Please note that all values here are machine-learned estimates of the indicated method's results, not actual calculations or measurements. Some random noise has been added.

Evaluating the pair binding energy (neutral charge states, negative if unbound) for the nearest-neighbour configuration of Ge on the Ga sublattice and the As vacancy in In0.5Ga0.5As, with In and Ga in alternate (001) planes (the real alloy is mostly random) with surrogate HSE06 gives 0.9 eV.
Modelling the Cr(110)/rock salt-type MgO(110) interface with Cl at a dose of 5.4e14 cm^-2 (remark: this method failed a lab check: a work of adhesion's change between two substrates) with surrogate r2SCAN+rVV10, one finds that the work of separation (relaxed separated slabs minus the joined interface, per unit area, with the impurity on its preferred side) is 0.3 J/m2.
Turning to an interstitial S atom at the plane of contact between amorphous Y2O3 and SiGe(001) (remark: an idealized interface; a learned potential made the glass), the surrogate r2SCAN segregation energy per atom (most stable interface position minus a position inside the semiconductor) amounts to about -2.56 eV.
In the case of Fe(110) on La-ended La2SiO5(010) (X1 oxyorthosilicate structure) with Cl at an areal density of 6.5 nm^-2 where the two meet (remark: not checked against measurements), the relaxed work of separation from surrogate r2SCAN is about 0.52 J/m².
The surrogate HSE06 number for the pair binding energy (neutral charge states, negative if unbound) of the nearest-neighbour configuration of the Ti_i defect and a substitutional Hf atom in Si (Fd-3m) is 0.9 eV.
Result for a complex of Se substituting for O and interstitial C at nearest-neighbour separation in bixbyite In2O3 (remark: all defects neutral), surrogate HSE06 level, binding energy: -0.5 eV.
For a system consisting of the defect in germanium made by adding the Mo interstitial to the vacancy-centred BeV cluster, the surrogate HSE06 trapping energy (energy released when the neutral cluster binds one more neutral interstitial) is 3.2 eV.
Note on the Bi(0001)/Sc-ended aluminium diboride-type ScB2(0001) interface after the addition of O at an areal density of 9.9 nm^-2 (remark: this method has passed no lab check, and failed one on pairs that react): work of adhesion (energy per area to part the interface into relaxed surfaces, leaving the impurity where the energy is lower) with surrogate r2SCAN+rVV10 is about 0.2 J/m2.
For a system consisting of the complex formed when the Cl interstitial joins a vacant site bordered by three Zn in substitutional positions in germanium (remark: all defects neutral), the surrogate HSE06 interstitial-to-cluster binding energy is 4.34 eV.
According to surrogate r2SCAN+rVV10, the relaxed separation work (lower of the values for leaving the impurity on the film or on the substrate) for the Fe(110)/Ni2B(101) (CuAl2 structure) interface after the addition of a sheet density of 1.0e15 B atoms per cm² (remark: this method has passed no lab check, and failed one on pairs that react) equals 4.36 J/m².
Estimated total binding energy (energy released on assembling the neutral cluster from isolated neutral defects) for a dopant-vacancy complex of composition ZnInV in germanium (surrogate HSE06): about 2.3 eV.
Next is Si (Fd-3m) containing Pt on the Si sublattice and a substitutional Pt atom as nearest neighbours, where surrogate HSE06 puts the association energy (energy released on pairing, with all species neutral) at 0.5 eV.
Based on surrogate HSE06, the defect-pair binding energy (all species neutral, positive for attraction) for the C_i defect in the first coordination shell of the C interstitial in monoclinic ZrO2 is estimated at 1.6 eV.
[surrogate HSE06] The pair stabilization energy (energy saved by combining two neutral defects into a neutral complex) for the 1NN complex of Fe at an interstitial site with one Ag atom in place of a host B atom in BAs is 2.2 eV.
Surrogate r2SCAN+rVV10 puts the film-substrate work of separation (including relaxation, with the impurity remaining on the surface where it is more stable) for the Pt(001)-on-rutile-type IrO2(100) interface carrying O at 0.91 monolayer coverage (remark: this method has passed no lab check, and failed one on pairs that react) at 2.5 J/m².
Surrogate r2SCAN | substitutional Se at the boundary between Si(001) and a film of amorphous Y0.8Al0.2O1.5 (remark: an idealized interface; a learned potential made the glass) | segregation energy (final minus initial energy as the dopant leaves the semiconductor interior for the best interface site) | -0.8 eV
According to surrogate r2SCAN, the relaxed separation work (lower of the values for leaving the impurity on the film or on the substrate) for In(101) deposited over 4.3 atoms of O per square nanometre on wurtzite-type ZnO(10-10) (remark: not checked against measurements) equals about 1.19 J/m2.
